compound & symmetry & method & specific heat at constant volume at 298 K [J/g·K] \\
\hline
CdErCsTe3 & Cmcm & ML-r2SCAN & 0.186 \\
IrInTeS3 & P3m1 & ML-r²SCAN+rVV10 & 0.257 \\
Cu3Sm3Sb4 & I-43d & ML-r2SCAN & 0.214 \\
Ag3P5S14 & P31m & ML-r2SCAN & 0.505 \\